According to ML-r2SCAN, ErCoPd (#62) has a B of 113 GPa.
According to ML-r²SCAN+U, NiCr2Ti3(PO4)6 (#1) has a B of 131 GPa.
According to ML-r²SCAN+rVV10, CoAl2Se4 (#164) has a B of 35 GPa.
At the ML-r2SCAN level, NH4NaLi2(SO4)2 (#5) shows a B of 32 GPa.
At the ML-r2SCAN level, RbAlO2 (P63mc) shows a B of 84 GPa.
According to ML-r2SCAN, Ca4(HF2)(PF6)3F4 (P-1) has a B of 32 GPa.
At the ML-r2SCAN level, CaZrAs2 (#166) shows a B of 77 GPa.
According to ML-r2SCAN, Dy2Cr17ReC4 (R-3m) has a B of 117 GPa.
At the ML-r²SCAN+U level, Ba3MnTiO7 (#107) shows a B of 114 GPa.
According to ML-r2SCAN, Ba12Hf4Ti9RuO40 (Fmmm) has a B of 173 GPa.
At the ML-r²SCAN+U level, Co3Mn4O14 (P42/mnm) shows a B of 216 GPa.
According to ML-r2SCAN, Zr4NiP2N (#166) has a B of 164 GPa.
At the ML-r2SCAN level, Ba2ScSi2 (#12) shows a B of 35 GPa.
At the ML-r2SCAN level, BiV6Si6 (#191) shows a B of 151 GPa.
At the ML-r2SCAN level, YVSr2 (#123) shows a B of 25 GPa.
At the ML-r2SCAN level, Ba5Os3O15I (#2) shows a B of 46 GPa.